VCoRuAl [P3m1], neutral Co vacancy, Co-rich
functional: ML-DFT-r2SCAN
ΔEf: 1.27 eV

Tl3B12H12I [#166]
functional: ML-DFT-r2SCAN
effective mass (holes): 1.55 mₑ